# Estimates from a network trained on simulations for possibly hypothetical materials

double-layer BiSe by ML-r2SCAN+rVV10 (remark: this method failed a lab check) → separation energy per unit area 0.333 J/m^2
double-layer Ta2PtS6 by ML-r2SCAN+rVV10 (remark: this method failed a lab check) → separation energy per unit area 0.342 J/m^2
bilayer CrBr3 by ML-r2SCAN+rVV10 (remark: this method failed a lab check) → separation energy per unit area 0.202 J/m^2
bilayer TaSe4Br by ML-r2SCAN+rVV10 (remark: this method failed a lab check) → separation energy per unit area 0.275 J/m^2
bilayer VCSe3 by ML-r2SCAN+rVV10 (remark: this method failed a lab check) → separation energy per unit area 0.306 J/m^2
double-layer NaNbCl6 by ML-r2SCAN+rVV10 (remark: this method failed a lab check) → separation energy per unit area 0.219 J/m^2
double-layer Mg2Ga2Se5 by ML-r2SCAN+rVV10 (remark: this method failed a lab check) → separation energy per unit area 0.250 J/m^2
bilayer Bi2Se3 (space group 2) by ML-r2SCAN+rVV10 (remark: this method failed a lab check) → separation energy per unit area 0.287 J/m^2
double-layer FeI2 by ML-r2SCAN+rVV10 (remark: this method failed a lab check) → separation energy per unit area 0.216 J/m^2
double-layer WNa2S4 by ML-r2SCAN+rVV10 (remark: this method failed a lab check) → separation energy per unit area 0.220 J/m^2
double-layer NbNi2Te3 by ML-r2SCAN+rVV10 (remark: this method failed a lab check) → separation energy per unit area 0.357 J/m^2
double-layer CdAlBi4 by ML-r2SCAN+rVV10 (remark: this method failed a lab check) → separation energy per unit area 0.374 J/m^2
bilayer TaO(OH)2 by ML-r2SCAN+rVV10 (remark: this method failed a lab check) → separation energy per unit area 0.818 J/m^2
double-layer HgBr2 by ML-r2SCAN+rVV10 (remark: this method failed a lab check) → separation energy per unit area 0.234 J/m^2
bilayer Nb3HfSe8 by ML-r2SCAN+rVV10 (remark: this method failed a lab check) → separation energy per unit area 0.350 J/m^2
double-layer TaTe4Br by ML-r2SCAN+rVV10 (remark: this method failed a lab check) → separation energy per unit area 0.300 J/m^2
double-layer NbAsTe2 by ML-r2SCAN+rVV10 (remark: this method failed a lab check) → separation energy per unit area 0.361 J/m^2
double-layer Zr2NaSe6 by ML-r2SCAN+rVV10 (remark: this method failed a lab check) → separation energy per unit area 0.341 J/m^2
double-layer SnF4 by ML-r2SCAN+rVV10 (remark: this method failed a lab check) → separation energy per unit area 0.472 J/m^2
bilayer TaCoTe4 by ML-r2SCAN+rVV10 (remark: this method failed a lab check) → separation energy per unit area 0.357 J/m^2
double-layer YOH by ML-r2SCAN+rVV10 (remark: this method failed a lab check) → separation energy per unit area 0.468 J/m^2
double-layer Hf3IrSe8 by ML-r2SCAN+rVV10 (remark: this method failed a lab check) → separation energy per unit area 0.328 J/m^2
double-layer WTe2 by ML-r2SCAN+rVV10 (remark: this method failed a lab check) → separation energy per unit area 0.341 J/m^2
double-layer CrPSe3 by ML-r2SCAN+rVV10 (remark: this method failed a lab check) → separation energy per unit area 0.287 J/m^2